Estimates for ideal, clean interfaces

We ran estimated r2SCAN+rVV10 on a Pd (111)/NbC (001) (rock salt structure) stack (remark: this method has passed no lab check, and failed one on pairs that react) and found that its work of interfacial separation per unit area is 3.2 J/m^2.

We ran estimated r2SCAN+rVV10 on cubic VN (100) deposited on cubic TmMg (100) and found that its interface separation energy is 2.6 J/m^2.

We ran estimated r2SCAN+rVV10 on body-centered cubic Li (100) deposited on cubic LaMg2 (110) and found that its interface separation energy is 1.3 J/m^2.

We ran estimated r2SCAN+rVV10 on tetragonal BaTiO3 (210) deposited on orthorhombic BaZnF4 (010) and found that its interface separation energy is 0.8 J/m^2.

When tetragonal MoSi2 (110) deposited on tetragonal K2PdCl4 (111) is calculated with estimated r2SCAN+rVV10 (remark: this method failed a lab check: work of separation), the interface separation energy is 1.4 J/m^2.

We ran estimated r2SCAN+rVV10 on Fm-3m BaF2(111) on P63/mmc AgCoO2(0001) and found that its interface separation energy is 0.5 J/m^2.

We ran estimated r2SCAN+rVV10 on P63/mmc AgCoO2(0001) on R-3m BaTiF6(01-12) and found that its interface separation energy is 0.5 J/m^2.

When P4/nmm TaMoN(001) on P63/mmc Tm(10-10) is calculated with estimated r2SCAN+rVV10, the interface separation energy is 2.5 J/m^2.

When P4/mmm CuAu(001) on I4/mcm Zr2Si(001) is calculated with estimated r2SCAN+rVV10, the interface separation energy is 3.9 J/m^2.

We ran estimated r2SCAN+rVV10 on rhombohedral perovskite LaCuO3 (01-12) deposited on orthorhombic Sr2Sn (001) (remark: this method failed a lab check: work of separation) and found that its interface separation energy is 3.8 J/m^2.

We ran estimated r2SCAN+rVV10 on P-6m2 MoP(10-11) on Fm-3m LaBi(100) and found that its interface separation energy is 1.8 J/m^2.

When tetragonal Nb5Te4 (110) deposited on cubic LuS (100) is calculated with estimated r2SCAN+rVV10, the interface separation energy is 0.9 J/m^2.